{"formula": "cubic FeRh(100)/L-Mg₂NF(001)", "xc": "ML-r2SCAN+rVV10", "remark": "this method failed a lab check", "work of interfacial separation [J/m²]": 1.89}
{"formula": "Ba₂VCl₆", "sg": "P2₁/c, monoclinic", "xc": "ML-HSE06", "predicted E_g [eV]": 4.34}
{"formula": "ZrSiS/monolayer WSSe (Se side down)", "xc": "ML-r2SCAN+rVV10", "work of adhesion W_adh for rigid separation [J/m²]": 0.30}
{"formula": "Zn(0001)/monolayer SnS", "xc": "ML-r2SCAN+rVV10", "work of adhesion W_adh for rigid separation [J/m²]": 0.54}
{"formula": "Cs₂LaPaS₄", "sg": "P2/m, monoclinic", "case": "(100) surface", "xc": "an ML model of the study of adsorption in HSE06 (starting from r2SCAN+rVV10's structures)", "hydrogen adsorption energy calculated with the HSE06 hybrid functional [eV]": -0.15}
{"formula": "ordered W₀.₅Mo₀.₅Te₂", "sg": "Pmc2₁, orthorhombic", "case": "tungsten vacancy (VW), in the growth that favours it most", "xc": "ML-r2SCAN+rVV10 with HSE06 band edges", "remark": "further charges may be stable", "midgap formation energy [eV]": 2.49}
{"formula": "Sn", "sg": "I4₁/amd, tetragonal", "case": "isolated Ca solute atom", "xc": "ML-r²SCAN", "enthalpy of dissolution of the solute from its elemental form [eV]": -1.11}
{"formula": "Ti₃AlC₂–3C-SiC(001) interface", "xc": "ML-r²SCAN", "interface energy [J/m²]": -0.11}
{"formula": "amorphous In45Sn44Zn11 oxide", "xc": "ML-r2SCAN+rVV10", "remark": "a learned potential made the glass", "formation energy relative to the pure elements [eV/atom]": -1.75}
{"formula": "Rb₂SnO₂S", "sg": "Cmcm, orthorhombic", "xc": "ML-r²SCAN", "shear modulus [GPa]": 16.6}
{"formula": "rhombohedral RbLaS₂(0001)/tetragonal BaSe₃(100) junction", "xc": "ML-r2SCAN+rVV10 with HSE06 band edges", "valence band lineup (RbLaS₂ measured from BaSe₃) [eV]": 1.09}
{"formula": "Ho₂Cu(SO₄)₂(TeO₃)₂", "sg": "P1̄, triclinic", "case": "at 300 K", "xc": "ML-r²SCAN", "phonon thermal conductivity of the isotopically pure crystal [W m-1 K-1]": 2.29}
{"formula": "Se₀.₄₃Te₀.₄P₀.₁₇ glass", "xc": "ML-r2SCAN+rVV10", "remark": "a learned potential made the glass", "formation energy relative to the pure elements [eV/atom]": 0.08}
{"formula": "Tl(0001)/monolayer h-BN", "xc": "ML-r2SCAN+rVV10", "work of adhesion W_adh for rigid separation [J/m²]": 0.28}
{"formula": "TmCu₃I₃Cl₃", "sg": "C2/m, monoclinic", "xc": "ML-r²SCAN", "CBM effective mass [m0]": 0.99}
{"formula": "Ca₃IrSi₃", "sg": "Cmcm, orthorhombic", "case": "(100) surface", "xc": "ML-r²SCAN", "surface energy per unit area [J/m²]": 1.13}
{"formula": "SiPF₇", "sg": "P1, triclinic", "xc": "ML-r2SCAN+rVV10", "effective hole mass [m0]": 8.2}
{"formula": "Mn₁₂Fe₁₇CoMo", "sg": "Cmmm, orthorhombic", "xc": "ML-r²SCAN", "K_0 [GPa]": 133}
{"formula": "junction between Al₀.₀₆₂₅Ga₀.₉₃₇₅As₀.₄₃₇₅Sb₀.₅₆₂₅ and In₀.₀₆₂₅Al₀.₉₃₇₅As₀.₅₆₂₅Sb₀.₄₃₇₅, pseudomorphic on In₀.₁₈₇₅Al₀.₈₁₂₅Sb(001)", "xc": "ML-HSE06+SOC", "remark": "this method failed a lab check", "conduction band lineup (In₀.₀₆₂₅Al₀.₉₃₇₅As₀.₅₆₂₅Sb₀.₄₃₇₅ measured from Al₀.₀₆₂₅Ga₀.₉₃₇₅As₀.₄₃₇₅Sb₀.₅₆₂₅) [eV]": 0.56}
{"formula": "K₆HN₂", "sg": "P4₂/mnm, tetragonal", "case": "(110) surface", "xc": "ML-r²SCAN", "E_vac − E_F [eV]": 2.13}
{"formula": "PdTiO2", "sg": "Pmma", "xc": "ML-r2SCAN+U", "shear modulus [GPa]": 51}
{"formula": "WCo3Al2", "sg": "P-62m", "xc": "ML-r²SCAN", "intraband plasma frequency [eV]": 2.82}
{"formula": "EuPtMg₄", "sg": "Cmcm, orthorhombic", "xc": "ML-r²SCAN", "predicted E_g [eV]": 0.00}
{"formula": "NaEuHg₂F₈", "sg": "I422, tetragonal", "xc": "ML-HSE06", "predicted E_g [eV]": 3.75}
{"formula": "Y₄Ti₃O₁₂", "sg": "P1̄, triclinic", "xc": "ML-r²SCAN", "CBM effective mass [m0]": 7.2}
{"formula": "Al₄TiO₈", "sg": "C2/m, monoclinic", "case": "(201̄) surface", "xc": "ML-r²SCAN", "ionization energy [eV]": 8.41}
{"formula": "hexagonal ZnS(0001)A [4H polytype]/cubic CaO(100) junction", "xc": "ML-r2SCAN+rVV10 with HSE06 band edges", "valence band lineup (ZnS measured from CaO) [eV]": 0.35}
{"formula": "KLaSiS4", "sg": "P21/m", "xc": "ML-r2SCAN+rVV10", "shear modulus [GPa]": 13.8}
{"formula": "Ca8Zn9Cu3O20", "sg": "Pc", "case": "at 300 K", "xc": "ML-r²SCAN", "phonon thermal conductivity of the isotopically pure crystal [W m-1 K-1]": 2.89}
{"formula": "SrZrO3/La0.5Bi0.5InO3 on SrSnO3(001)", "xc": "an ML model of a dielectric-dependent hybrid+SOC", "remark": "this method failed a lab check", "conduction band lineup (La₀.₅Bi₀.₅InO₃ measured from SrZrO₃) [eV]": -0.69}
{"formula": "CaLaMg₉Mn", "sg": "Imm2, orthorhombic", "case": "(110) surface", "xc": "an ML model of the study of adsorption in HSE06+D4 (starting from r2SCAN's structures)", "energy change on hydrogen adsorption using the HSE06 hybrid functional with Grimme's D4 dispersion [eV]": -0.65}
{"formula": "AgScSeTe", "sg": "R3m, rhombohedral", "xc": "ML-HSE06", "ion-clamped dielectric constant": 8.5}